# Properties predicted by machine learning

We ran ML-r2SCAN+U on SbTaCo2O7 [No. 1] and found that its hole effective mass is 9.6 m_0.
When BiZn3B5O12 [No. 14] is calculated with ML-r2SCAN meta-GGA, the hole effective mass is 3.5 m_0.
We ran ML-r2SCAN+rVV10 on Hg2AgI [No. 160] and found that its hole effective mass is 0.45 m_0.
When BeGa4S7 [Imm2] is calculated with ML-r2SCAN meta-GGA, the hole effective mass is 1.21 m_0.
We ran ML-r2SCAN+rVV10 on C26H20N6O12 [No. 2] and found that its hole effective mass is 10.8 m_0.
When Cs2ReClF5 [I4mm] is calculated with ML-r2SCAN meta-GGA, the hole effective mass is 30.6 m_0.
We ran ML-r2SCAN+U on HfFe2SiO6 [No. 1] and found that its hole effective mass is 20.5 m_0.
We ran ML-r2SCAN meta-GGA on RbTaP2O8 [No. 12] and found that its hole effective mass is 5.5 m_0.
We ran ML-r2SCAN+U on V2NbAg3O9 [No. 3] and found that its hole effective mass is 4.4 m_0.
We ran ML-r2SCAN meta-GGA on Cd2CuC2O6 [No. 14] and found that its hole effective mass is 4.2 m_0.
We ran ML-r2SCAN meta-GGA on BaTiGe2O7 [C2] and found that its hole effective mass is 3.16 m_0.
When Ge5H9C5O [No. 146] is calculated with ML-r2SCAN+rVV10, averaged at 300 K, the direction-averaged hole mass is 3.8 m_0.